{"formula": "KSrPO4 (210) surface", "sg": "Pnma, #62", "case": "from the bulk band edges", "xc": "ML-DFT-r2SCAN", "valence band maximum below the vacuum level [eV]": 6.3}
{"formula": "KVO2(SO4)", "sg": "P212121, #19", "case": "(010)-oriented surface, from the bulk band edges", "xc": "ML-DFT-r2SCAN", "valence band maximum below the vacuum level [eV]": 7.4}